These calculated values have been blurred a little, so none is exact.

The approximate PBE0 prediction for the metastable donor level (0/1+) above E<sub>v</sub> of N substituting for O in bixbyite In<sub>2</sub>O<sub>3</sub> is about 2.17 eV.
For the work of separation per unit area of the Pm-3m LaCd (100)/P4/mmm K2PtCl4 (111) interface (remark: this method failed a lab check: work of separation), approximate r2SCAN+rVV10 yields 1.9 J/m².
In this work, the maximum E<sub>saddle</sub> among steps that move the dopant for Ti migration by the vacancy mechanism in CdTe (F-43m, zinc-blende, on Cd's site, paired with a vacancy of Cd, charge 0) at the approximate HSE06 level is about 1.15 eV.
Here the maximum E<sub>saddle</sub> among steps that move the dopant for V<sub>Be</sub>-mediated Cu<sub>Be</sub> diffusion in wurtzite BeO (charge state -2, unpaired electrons: 1) is given by approximate HSE06 as 0.63 eV.
Result for a Σ11(113) grain boundary in Ir with P for its roomy atom, approximate r2SCAN (VASP, on a learned potential's structure, mesh ang: 32, spin orbit: True) level, segregation energy normalised per defect: -1.48 eV.
The energy on the Ga site in the eighth atomic layer of GaAs relative to the main interface site obtained with approximate r²SCAN for aluminum substituted for gallium or indium at the interface between In<sub>0.5</sub>Ga<sub>0.5</sub>P and the GaAs(001) substrate (1.56 × 10¹⁴ atoms per square centimeter) is 0.09 eV.
For the junction between In<sub>0.875</sub>Al<sub>0.125</sub>As and AlAs<sub>0.375</sub>Sb<sub>0.625</sub> grown on AlAs<sub>0.375</sub>Sb<sub>0.625</sub>(001), approximate HSE06 + SOC gives the CBM of AlAs<sub>0.375</sub>Sb<sub>0.625</sub> relative to In<sub>0.875</sub>Al<sub>0.125</sub>As as about 1.0 eV.
Within the approximate r2SCAN+rVV10 with HSE06 band edges approximation, the VBM of PbI<sub>2</sub> relative to BiI<sub>3</sub> for BiI3 on PbI2 (remark: this method failed a lab check: barrier for holes) takes the value -0.08 eV.
The work of separation per unit area that approximate r2SCAN+rVV10 assigns to a film of fcc Co(100) on ZrH<sub>2</sub>(101) is about 3.0 J/m².
For Pd migration by the vacancy mechanism in Ta (Im-3m, bcc, on Ta's site, paired with a vacancy of Ta), approximate r²SCAN gives the vacancy formation energy E<sub>f</sub> as about 3.26 eV.
For N migration by the interstitial mechanism in AlAs (F-43m, zinc-blende, charge -1), the energy barrier for three-dimensional migration expected from approximate HSE06 is 1.50 eV.
As for Al on C's site next to a vacancy of C in C (Fd-3m), the acceptor level (1-/0) below E<sub>c</sub> with approximate HSE06 comes out at about 3.96 eV.
